Properties predicted by machine learning.

[ML-r2SCAN+rVV10] cubic Ca2Ir (space group Fd-3m, #227), (100)-oriented surface: E_vac − E_F = 2.87 eV
[ML-DFT-r2SCAN] Li2Hf6Zr6Ta5Ti5 (space group F-43m), (211) surface: E_vac − E_F = 3.55 eV
[ML-DFT-r2SCAN] trigonal ZrMo3C4 (space group P-3m1, #164), (10-10)-oriented surface: E_vac − E_F = 3.86 eV
[ML-r2SCAN+rVV10] tetragonal Zr8Si9Te8 (space group P-4m2, #115), (112)-oriented surface: E_vac − E_F = 4.49 eV